Values estimated by a neural network for known or invented materials (not first-principles results).

* Ba2H3Br in C2: ML-r2SCAN hole eff. mass 1.22 m_0
* K6Na3LiAg2Te6 in Ibam: ML-r²SCAN+rVV10 hole eff. mass 1.44 m_0
* SiSn2F8 in C2/m: ML-r²SCAN+rVV10 hole eff. mass 2.56 m_0
* CoFrF6 in P-1: ML-r²SCAN+U hole eff. mass 11.5 m_0
* CsTaWO6 in Imma: ML-r2SCAN hole eff. mass 2.50 m_0
* Cs5H4Br2Pt4 in P2_1/c: ML-r²SCAN+rVV10 hole eff. mass 7.4 m_0
* Al5KP4Te2 in P4/mnc: ML-r2SCAN hole eff. mass 0.66 m_0
* Na3CO3Cl in R-3c: ML-r2SCAN hole eff. mass 9.0 m_0
* AgScSe2O8 in C2/m: ML-r2SCAN hole eff. mass 6.6 m_0
* Ag3BaF6 in Cmmm: ML-r2SCAN hole eff. mass 7.6 m_0
* NpLi2Rb2Te4 in C2/m: ML-r²SCAN+rVV10 hole eff. mass 1.38 m_0
* SnK2P2S6 in P-3: ML-r²SCAN+rVV10 hole eff. mass 1.77 m_0